MgSiAs (space group C2) by ML-DFT-r2SCAN -> largest effective transverse piezoelectric coefficient of a clamped film 0.168 C/m²
Ca₅Pb₅Se₄S₄O₂ (space group Cc) by ML-DFT-r2SCAN -> largest effective transverse piezoelectric coefficient of a clamped film 0.64 C/m²
In₂Cu₄AgBO₈ (space group I4̄) by ML-DFT-r2SCAN -> largest effective transverse piezoelectric coefficient of a clamped film 0.81 C/m²
BeSiGe3As2O12 (space group Aem2) by ML-DFT-r2SCAN -> largest effective transverse piezoelectric coefficient of a clamped film 0.36 C/m²
Sr₂EuAlO₅ (space group Ima2) by ML-DFT-r2SCAN -> largest effective transverse piezoelectric coefficient of a clamped film 0.72 C/m²
MgCd₃Ge₄As₆Se₂ (space group I4̄2d) by ML-DFT-r2SCAN -> largest effective transverse piezoelectric coefficient of a clamped film 0.110 C/m²
LaGdV2Si2As2O15 (space group I-4m2) by ML-DFT-r2SCAN -> largest effective transverse piezoelectric coefficient of a clamped film 0.48 C/m²
BaZnSe₂ (space group P2₁) by ML-r²SCAN+rVV10 and r²SCAN -> largest effective transverse piezoelectric coefficient of a clamped film 0.55 C/m²